These calculated values have been blurred a little, so none is exact.

Here the (+1/0) charge transition level below the CBM for N on O's site next to Sn on Si's site in alpha-quartz SiO2 (P3221) is given by approximate HSE as about 6.21 eV.
Checked the approximate HSE (0/-1) charge transition level below the CBM for Al on Hf's site next to Sr on Hf's site in HfZrO4 (Pc, an ordered alloy) (remark: the host may rearrange around Al_Hf–Sr_Hf(0); the host may rearrange around Al_Hf–Sr_Hf(-1)) and got 5.5 eV.
With exchange and correlation described by approximate HSE, the (+1/0) charge transition level below the CBM for the S–C complex (S<sub>O</sub>–C<sub>Si</sub>) in α-quartz SiO<sub>2</sub> (remark: C_Si–S_O can rearrange into a lower defect) is 5.48 eV.
This section concerns the C–Al complex (C<sub>O</sub>–Al<sub>Zr</sub>) in m-ZrO<sub>2</sub>, whose (+2/+1) charge transition level below the CBM in approximate HSE is 0.95 eV.
For the C–P complex (C<sub>i</sub>–P<sub>C</sub>) in 4H-SiC, we find the approximate HSE (+2/+1) charge transition level below the CBM to be 2.32 eV.
Applied to the vacancy–Zr complex (V<sub>O</sub>–Zr<sub>Hf</sub>) in o-HfO<sub>2</sub> (Pca2<sub>1</sub>), approximate HSE gives the (0/-1) charge transition level below the CBM as 0.55 eV.
For the (+2/+1) charge transition level below the CBM for the H–vacancy complex (H<sub>i</sub>–V<sub>Sc</sub>) in C-type Sc<sub>2</sub>O<sub>3</sub> (remark: the host may rearrange around v_Sc–H_i(+2); the host may rearrange around v_Sc–H_i(+1)), the approximate HSE value is 4.58 eV.
The (-1/-2) charge transition level below the CBM that approximate HSE assigns to a vacancy of Ge next to interstitial Li in diamond-cubic Ge (Fd-3m) (remark: the atom fills the vacancy) is about 0.5 eV.
Evaluating the (0/-2) charge transition level below the CBM for Zn on Al's site next to interstitial H in wurtzite AlN (P63mc) with approximate HSE gives about 1.39 eV.
If you need the (+4/+2) charge transition level below the CBM for the Ge–C complex (Ge<sub>Zr</sub>–C<sub>O</sub>) in m-ZrO<sub>2</sub>, approximate HSE gives about 2.89 eV.
Estimated (+1/0) charge transition level below the CBM for Al incorporated on the Hf sublattice (Al<sub>Hf</sub>) in HfZrO<sub>4</sub> (Pc, ordered alloy structure) (remark: the host may rearrange around Al_Hf(+1)) (approximate HSE): 5.28 eV.
